Estimates, from a fitted model

# ML-estimated band gap [electron-volts]; ML-estimated formation enthalpy [eV/at.]
Na2TcCuCl8, 1.76 -1.25
Ga0.95Ge0.05N, 3.24 -0.70
Zr3Na4S15, 2.34 -1.24
CdInClO2, 3.18 -1.61
MoTe1.61Se0.39, 1.07 -0.40
K2Se2, 1.70 -1.10
F4NiTl2, 4.00 -2.00
Cu1.94Ba0.06V2O7, 2.08 -1.85
Nd3B(SO)3, 2.55 -2.88
Al2.9In0.1O4, 6.35 -3.36
ZnSb4S7, 1.68 -0.38
PdCl4, 1.42 -0.41
Mn3SO6, 4.72 -1.94
KGaP2O7, 6.43 -2.51
Zn0.98Hg0.02Se, 2.44 -0.83
K0.7Rb0.3InO2, 3.69 -1.87